Estimated by a model fitted to DFT

compound  space group  case  theory  result
AlN (aluminium nitride)  -  complex formed by Ge substituting for Al and interstitial Cr  ML-HSE  pairing energy (Ge_Al^+1 + Cr_i^+2 -> (Ge_Al-Cr_i)^+3, energy cost of separating the pair) -1.2 eV
4H-carborundum  P6_3mc  complex formed by As substituting for Si and Sn substituting for Si  surrogate HSE  pairing energy (p-type limit, EF = Ev, energy cost of separating the pair) -0.03 eV